| formula | method | remark | low-frequency dielectric constant |
|---|---|---|---|
| amorphous Hf31N36H33 (mass density 2.031 g cm⁻³) | ML-DFT (r2SCAN) | a learned potential made the glass | 15.6 |
| amorphous Hf89Si6B5 oxynitride with 7% N | ML-DFT (r2SCAN) | a learned potential made the glass | 18.1 |
| amorphous 54.1PbO·25.8Bi2O3·20.1HfO2 | ML-DFT (r2SCAN) | a learned potential made the glass | 21.8 |
| amorphous Ta21Ga8Te31Se40 | ML-DFT (r2SCAN) | a learned potential made the glass | 18.4 |
| amorphous Ge4Sb31Te10S55 | ML-DFT (r2SCAN) | a learned potential made the glass | 21.0 |
| amorphous Al71Cr19Mo10 oxide | ML-DFT (r2SCAN) | a learned potential made the glass | 10.7 |
| amorphous 60.1ZnO·30.6SnO2·9.3La2O3 | ML-DFT (r2SCAN) | a learned potential made the glass | 16.3 |
| amorphous Zr0.81Ga0.11B0.08O1.096N0.54 | ML-DFT (r2SCAN) | a learned potential made the glass | 24.9 |